Machine-learning estimates, not calculations

Crystal & Space group & Case & Method & Result \\
\hline
sinoite (disilicon dinitride oxide) & - & defect pair of a carbon atom occupying a nitrogen lattice site and a hafnium atom occupying a silicon lattice site & ML-HSE06 & binding energy (positive if they attract) (C_N(-1) + Hf_Si(0) → C_N–Hf_Si(-1)) -0.18 eV \\
ZrSiO4 & I41/amd & Cl on O's site next to P on Si's site & ML-estimated HSE06 & binding energy (positive if they attract) (Fermi level at mid-gap) -0.32 eV \\
bixbyite indium(III) oxide & - & defect pair of a beryllium atom occupying an indium lattice site and an yttrium atom occupying an indium lattice site & ML-HSE06 & binding energy (positive if they attract) (between neutral defects) 0.28 eV \\
β-silicon nitride & - & defect pair of a germanium atom occupying a silicon lattice site and a phosphorus atom occupying a nitrogen lattice site & surrogate HSE06 & binding energy (positive if they attract) (Ge_Si(0) + P_N(+2) → Ge_Si–P_N(+2)) 0.79 eV \\
rhombohedral LAO & - & defect pair of copper in an interstitial position and nitrogen in an interstitial position & surrogate HSE06 & binding energy (positive if they attract) (Cu_i(+1) + N_i(-1) → Cu_i–N_i(0)) 0.73 eV \\
h-boron nitride & P6$_3$/mmc & defect pair of a boron-on-nitrogen antisite and a fluorine atom occupying a nitrogen lattice site & estimated HSE06 & binding energy (positive if they attract) (B_N(0) + F_N(+1) → B_N–F_N(+1)) 2 eV \\
HfO2 & Pca21 & C on O's site next to interstitial K & ML-HSE06 & binding energy (positive if they attract) (C_O(-2) + K_i(-1) → C_O–K_i(-3)) 0.31 eV \\
monoclinic InGaZnO$_4$ (IGZO) & P2/m & defect pair of a gallium-on-zinc antisite and a scandium atom occupying a zinc lattice site, ordered alloy structure & surrogate HSE06 & binding energy (positive if they attract) (Ga_Zn(+1) + Sc_Zn(+1) → Ga_Zn–Sc_Zn(+2)) -0.31 eV \\
c-silicon & - & defect pair of chlorine in an interstitial position and copper in an interstitial position & estimated HSE06 & binding energy (positive if they attract) (Cl_i(0) + Cu_i(0) → Cl_i–Cu_i(0)) 0.88 eV \\
hexagonal La2O3 & P-3m1 & P on La's site next to Sn on La's site & ML-estimated HSE06 & binding energy (positive if they attract) (P_La(-2) + Sn_La(-1) → P_La–Sn_La(-3)) 0.6 eV \\
4H-SiC & P63mc & B on Si's site next to F on C's site & estimated HSE06 & binding energy (positive if they attract) (B_Si(-1) + F_C(+1) → B_Si–F_C(0)) 1.64 eV \\
β-gallium(III) oxide & - & defect pair of a sulfur atom occupying an oxygen lattice site and a tellurium atom occupying an oxygen lattice site & ML-predicted HSE06 & binding energy (positive if they attract) (Fermi level at mid-gap) 0.2 eV \\
monoclinic zirconium dioxide & - & defect pair of a chlorine atom occupying an oxygen lattice site and an indium atom occupying a zirconium lattice site & ML-HSE06 & binding energy (positive if they attract) (Cl_O(+1) + In_Zr(-1) → Cl_O–In_Zr(0)) 0.88 eV \\
wurtzite gallium nitride & P6$_3$mc & defect pair of a carbon atom occupying a nitrogen lattice site and a tantalum atom occupying a gallium lattice site & ML-HSE06 & binding energy (positive if they attract) (between neutral defects) 2.98 eV \\
zinc-blende aluminum arsenide & F$\bar{4}$3m & defect pair of chlorine in an interstitial position and sodium in an interstitial position & ML-HSE06 & binding energy (positive if they attract) (Cl_i(-1) + Na_i(+1) → Cl_i–Na_i(0)) 0.68 eV \\
alpha-Al2O3 & R-3c & Si on Al's site next to Ta on Al's site & ML-predicted HSE06 & binding energy (positive if they attract) (Si_Al(-1) + Ta_Al(-1) → Si_Al–Ta_Al(-2)) 1.78 eV \\
α-quartz germania & - & defect pair of a boron atom occupying a germanium lattice site and a carbon atom occupying an oxygen lattice site & estimated HSE06 & binding energy (positive if they attract) (B_Ge(-1) + C_O(0) → B_Ge–C_O(-1)) 0.22 eV \\
zinc-blende gallium arsenide & F$\bar{4}$3m & defect pair of a chlorine atom occupying an arsenic lattice site and a zirconium atom occupying a gallium lattice site & ML-estimated HSE06 & binding energy (positive if they attract) (Fermi level at the valence band's top) -0.47 eV \\
2H-molybdenum disulphide & - & defect pair of a chlorine atom occupying a sulfur lattice site and a hafnium atom occupying a molybdenum lattice site & surrogate HSE06 & binding energy (positive if they attract) (Cl_S(+1) + Hf_Mo(-1) → Cl_S–Hf_Mo(0)) 0.96 eV \\
wurtzite AlN & P63mc & Fe on Al's site next to Sn on Al's site & ML-predicted HSE06 & binding energy (positive if they attract) (Fermi level at mid-gap) 0.05 eV \\
cubic calcium fluoride & - & defect pair of a carbon atom occupying a fluorine lattice site and a tantalum atom occupying a calcium lattice site & ML-predicted HSE06 & binding energy (positive if they attract) (C_F(-1) + Ta_Ca(+1) → C_F–Ta_Ca(0)) 2.9 eV \\
hafnon (hafnium silicate) & - & defect pair of a beryllium atom occupying a hafnium lattice site and a molybdenum atom occupying a silicon lattice site & ML-HSE06 & binding energy (positive if they attract) (Be_Hf(-2) + Mo_Si(-2) → Be_Hf–Mo_Si(-4)) -0.4 eV \\
diamond-cubic Ge & Fd-3m & In on Ge's site next to interstitial Cr & estimated HSE06 & binding energy (positive if they attract) (between neutral defects) 1.24 eV \\
diamond (carbon) & - & defect pair of palladium on a lattice site and iron in an interstitial position & ML-estimated HSE06 & binding energy (positive if they attract) (Pd_C(-1) + Fe_i(+1) → Pd_C–Fe_i(0)) 3.71 eV \\
zinc-blende boron arsenide & - & defect pair of a gallium atom occupying an arsenic lattice site and interstitial boron & estimated HSE06 & binding energy (positive if they attract) (Ga_As(-1) + B_i(0) → Ga_As–B_i(-1)) 1.94 eV \\
wurtzite ZnO & P63mc & Fe on Zn's site next to Sn on Zn's site & ML-predicted HSE06 & binding energy (positive if they attract) (Fe_Zn(0) + Sn_Zn(+2) → Fe_Zn–Sn_Zn(+2)) 0.16 eV \\
anatase titanium dioxide & - & defect pair of a lutetium atom occupying a titanium lattice site and a niobium atom occupying a titanium lattice site & ML-estimated HSE06 & binding energy (positive if they attract) (Lu_Ti(+1) + Nb_Ti(+1) → Lu_Ti–Nb_Ti(+2)) -0.05 eV \\
α-quartz silica & - & defect pair of a missing oxygen atom and sodium in an interstitial position & estimated HSE06 & binding energy (positive if they attract) (Fermi level at the conduction band's bottom) 0.93 eV \\
bixbyite yttria & - & defect pair of a sodium atom occupying an yttrium lattice site and a missing oxygen atom & ML-HSE06 & binding energy (positive if they attract) (Na_Y(-2) + v_O(+2) → Na_Y–v_O(0)) 1.8 eV \\
2H-WS2 & P63/mmc & O on S's site next to interstitial Fe & ML-HSE06 & binding energy (positive if they attract) (O_S(0) + Fe_i(+2) → O_S–Fe_i(+2)) 0.07 eV \\
zinc-blende GaP & F-43m & Be on Ga's site next to Se on P's site & estimated HSE06 & binding energy (positive if they attract) (Fermi level at the conduction band's bottom) 0.61 eV \\
monoclinic ordered Hf$_{0.5}$Zr$_{0.5}$O$_2$ & Pc & defect pair of an arsenic atom occupying an oxygen lattice site and a nitrogen atom occupying an oxygen lattice site, ordered alloy structure & surrogate HSE06 & binding energy (positive if they attract) (As_O(+5) + N_O(+3) → As_O–N_O(+8)) 0 eV \\